Surrogate-model predictions

zinc-blende GaAs, Ba on Ga's site next to interstitial H by ML-HSE06 -> binding energy at E_F = the conduction band's bottom 0.05 eV
bulk hexagonal BN, Cr on interstitial sites in charge state +3 by ML-HSE06 -> activation energy for migration 0.92 eV
polar orthorhombic HfO2, Si at a Hf site beside an In_Hf substitution by estimated HSE06 -> pair binding energy (In_Hf(-1) + Si_Hf(0) → In_Hf–Si_Hf(-1)) 0.33 eV
HfZrO4 in Pc, F on the O sublattice paired with a single O atom replacing Hf at nearest-neighbour distance, an ordered alloy by surrogate HSE06 -> energy gain upon F_O(-1) + O_Hf(-5) → F_O–O_Hf(-6) 1.76 eV
silicon, nearest-neighbor pair of a Mn interstitial and a Cl_i interstitial by ML-HSE06 -> pair binding energy (Cl_i(+1) + Mn_i(0) → Cl_i–Mn_i(+1)) 0.99 eV
InGaZnO4 in P2/m, 1NN complex of a single Ga atom replacing O with Sn on the In sublattice, an ordered alloy by ML-HSE06 (remark: shallow levels aren't counted) -> transition level above valence band (+2/+1) 1.9 eV
rock-salt MgO, nearest-neighbour pair of substitutional Y on the Mg site and one Sc atom in place of a host Mg atom by estimated HSE06 (remark: shallow levels aren't counted) -> +2/+1 level relative to the VBM 5.63 eV
In2O3 in Ia-3, migration of interstitial Lu, bixbyite, charge +3 by estimated r2SCAN -> activation energy for migration 1.89 eV
α-Al2O3, Mo_Al substitutional defect next to one Cr atom in an interstitial position by surrogate HSE06 -> pair binding energy at total charge +4 -1.31 eV
β-Si3N4, Zr on interstitial sites, q = 0 by ML-estimated r2SCAN -> diffusion barrier 0.64 eV
diamond, antimony at a carbon site next to interstitial oxygen by ML-predicted HSE06 -> reaction energy gain for Sb_C(+1) + O_i(0) → Sb_C–O_i(+1) 0.22 eV
α-quartz SiO2 in P3221, Sr on the Si site beside N at an O site by ML-HSE06 -> binding energy of the complex formed via N_O(0) + Sr_Si(-1) → N_O–Sr_Si(-1) 1.94 eV
4H-SiC, germanium replacing a silicon atom next to antimony in place of one carbon atom by ML-HSE06 (remark: shallow levels aren't counted) -> +2/+1 level relative to the VBM 0 eV
zircon-type HfSiO4, first-neighbour pair formed by substitutional La on the Hf site and Ni at a site normally held by Si by surrogate HSE06 -> binding energy with pair and constituents neutral 0.76 eV
rutile SnO2 in P42/mnm, Fe substituting for Sn next to N replacing an O atom by surrogate HSE06 -> binding energy when E_F lies at the valence band's top -0.2 eV
Nb in Im-3m, Ru_Nb–V_Nb complex, bcc by ML-predicted r2SCAN -> activation energy for migration 1.58 eV
w-AlN, complex of a P atom occupying a N site and a H interstitial by ML-predicted HSE06 -> binding energy (positive if they attract) (between neutral defects) 0.3 eV
rock-salt TiC, In_Ti with a neighbouring V_Ti by estimated r2SCAN -> kinetic barrier to long-range diffusion 5.36 eV
wurtzite GaN, nearest-neighbor pair of an extra, interstitial gallium atom and an extra, interstitial iron atom by estimated HSE06 (remark: shallow levels aren't counted) -> charge transition level (+1/0) below the conduction band minimum 0.13 eV
Sc2O3 in Ia-3, Ba migration by the interstitial mechanism, bixbyite, charge +2 by estimated r2SCAN -> hopping barrier for long-range diffusion 2.11 eV
rhombohedral LaAlO3, single F atom replacing O adjacent to a single Be atom replacing La by estimated HSE06 (remark: shallow levels aren't counted) -> (+2/+1) level measured from the valence band maximum 0.43 eV
tetragonal SrTiO3 in I4/mcm, Ge on Ti's site next to Hf on Sr's site by ML-predicted HSE06 -> defect-pair binding energy for Ge_Ti(0) + Hf_Sr(+1) → Ge_Ti–Hf_Sr(+1) -0.09 eV
wurtzite BeO, B replacing a Be atom next to I on the O site by ML-predicted HSE06 (remark: shallow levels aren't counted) -> 0/-2 level relative to the VBM 7.65 eV
β-Ga2O3, Zn_Ga-Fe_i complex by ML-estimated HSE06 -> neutral complex dissociation energy 3.48 eV